## triclinic SmMgBiO$_{5}$ in P$\bar{1}$, #2
ML-r²SCAN+U results
valence-band hole effective mass: 4 m0

## orthorhombic YCsC$_{3}$NO$_{7}$ in Ibam, #72
ML-r²SCAN results
valence-band hole effective mass: 6 m0

## monoclinic HfHg$_{4}$Te$_{4}$Pt$_{3}$O$_{24}$ in C2, #5
ML-r²SCAN+rVV10 results
valence-band hole effective mass: 5 m0

## monoclinic UInLiCl$_{6}$ in Cc, #9
ML-r²SCAN+U+rVV10 results
valence-band hole effective mass: 5 m0

## trigonal Zn$_{4}$Dy$_{2}$Te$_{2}$Se$_{5}$ in P3m1, #156
ML-r²SCAN+rVV10 results
valence-band hole effective mass: 0.5 m0

## monoclinic Co$_{2}$CdBaCl$_{8}$ in P2$_{1}$, #4
ML-r²SCAN+U+rVV10 results
valence-band hole effective mass: 11 m0

## tetragonal IrPdSr$_{3}$O$_{6}$ in P4$_{1}$2$_{1}$2, #92
ML-r²SCAN results
valence-band hole effective mass: 6 m0

## tetragonal ReAg$_{2}$CsO$_{4}$ in I$\bar{4}$, #82
ML-r²SCAN results
valence-band hole effective mass: 2.1 m0